PrRh2In4 intermetallic (Pnma) by ML-r2SCAN => resistivity times mean free path along best axis 11.1 ×10⁻¹⁶ Ω m²
Hf3InRu2Al3 intermetallic (P-62m) by ML-r2SCAN => resistivity times mean free path along best axis 11.5 ×10⁻¹⁶ Ω m²
Sr3CoZn3 (C2/m) by ML-r2SCAN => resistivity times mean free path along best axis 23.4 ×10⁻¹⁶ Ω m²
Hf2CuAl intermetallic (P4/mmm) by ML-r2SCAN => resistivity times mean free path along best axis 11.9 ×10⁻¹⁶ Ω m²
YNbAl10Sn4 intermetallic (Imm2) by ML-r2SCAN => resistivity times mean free path along best axis 15.8 ×10⁻¹⁶ Ω m²
As3 Nb2 S1 (Pm) by ML-r2SCAN => resistivity times mean free path along best axis 17.3 ×10⁻¹⁶ Ω m²
NdAu2Bi4 intermetallic (Pnma) by ML-r2SCAN => resistivity times mean free path along best axis 21.9 ×10⁻¹⁶ Ω m²
Fe9 Ga8 Ir1 P16 Pt2 (P2/m) by ML-r2SCAN => resistivity times mean free path along best axis 28.8 ×10⁻¹⁶ Ω m²
Sc2CaPd (P4/mmm) by ML-r2SCAN => resistivity times mean free path along best axis 14.4 ×10⁻¹⁶ Ω m²
Mo1 Ni3 Pt1 Ti1 W1 (Pmmm) by ML-r2SCAN => resistivity times mean free path along best axis 7.1 ×10⁻¹⁶ Ω m²
Ga27 Ir4 Sc9 Sr13 Zn10 (P2/c) by ML-r2SCAN => resistivity times mean free path along best axis 26.6 ×10⁻¹⁶ Ω m²
Ir3Sc2 intermetallic (Cmcm) by ML-r2SCAN => resistivity times mean free path along best axis 11.2 ×10⁻¹⁶ Ω m²